Machine-learning estimates, not calculations

{"compound": "fcc cobalt(111)/ZnPdF6(0001) interface", "method": "ML-r2SCAN+rVV10", "remark": "this method failed a lab check: work of separation", "W_sep [J/m2]": 2.6}
{"compound": "lead(001)–aluminum phosphate (10−12) interface", "method": "ML-r2SCAN+rVV10", "remark": "this method failed a lab check: a work of adhesion's change between two substrates", "W_sep [J/m2]": 0.3}